ML-r2SCAN+U predicts that MnGa₂O₄ in Fd3̄m has a ZPE of 67.6 meV atom⁻¹.

ML-r2SCAN+U predicts that ZnCo₃F₈ in C2 has a ZPE of 49.2 meV atom⁻¹.

ML-r2SCAN predicts that Na₂MgCl₄ in P4 has a ZPE of 30.3 meV atom⁻¹.

ML-r2SCAN gives Rb₃GaF₆ in P1̄ a ZPE of 38.4 meV atom⁻¹.

ML-r2SCAN gives La₃W₂N₆ in I4/mmm a ZPE of 57.0 meV atom⁻¹.

ML-r2SCAN+rVV10 predicts that Y₃Au₃Sb₄ in I4̄3d has a ZPE of 20.6 meV atom⁻¹.

ML-r2SCAN predicts that CoPtS₂ in Pmna has a ZPE of 47.4 meV atom⁻¹.

ML-r2SCAN+U+rVV10 predicts that Zn2TiF8 in Pnnm has a ZPE of 53.5 meV atom⁻¹.

ML-r2SCAN gives Li₃Al₂ in R3̄m a ZPE of 49.8 meV atom⁻¹.

ML-r2SCAN predicts that BaBeB₄O₈ in P6₃mc has a ZPE of 118 meV atom⁻¹.

ML-r2SCAN gives KLiMg2Si4O10F2 in C2/m a ZPE of 88 meV atom⁻¹.

ML-r2SCAN predicts that Ca₃AsAlO₃ in P6₃/mmc has a ZPE of 55.5 meV atom⁻¹.

ML-r2SCAN+rVV10 predicts that MgCaTe2 in P3m1 has a ZPE of 25.9 meV atom⁻¹.

ML-r2SCAN gives Li₃GeS₂ in I4₁32 a ZPE of 44.4 meV atom⁻¹.

ML-r2SCAN gives HfIrOGe in F4̄3m a ZPE of 38.6 meV atom⁻¹.

ML-r2SCAN+rVV10 gives InBr₃ in C2/m a ZPE of 21.1 meV atom⁻¹.

ML-r2SCAN+rVV10 predicts that Mg₂SnS₃F₂ in Pmmn has a ZPE of 45.6 meV atom⁻¹.

ML-r2SCAN gives Rb₂P₂O₅F₂ in C2/c a ZPE of 77 meV atom⁻¹.

ML-r2SCAN+rVV10 gives Cs₃SbSeS₃ in R3c a ZPE of 24.0 meV atom⁻¹.

ML-r2SCAN gives HfO(C₂O₄) in C2/c a ZPE of 109 meV atom⁻¹.

ML-r2SCAN gives MgBe₃O₄ in P6₃mc a ZPE of 104 meV atom⁻¹.

ML-r2SCAN predicts that B3AlO6 in Cmc21 has a ZPE of 125 meV atom⁻¹.

ML-r2SCAN+U+rVV10 predicts that FeNb2Br12 in P-1 has a ZPE of 23.1 meV atom⁻¹.

ML-r2SCAN predicts that Hf₂Sn₃Sb₂As in I4/mmm has a ZPE of 21.6 meV atom⁻¹.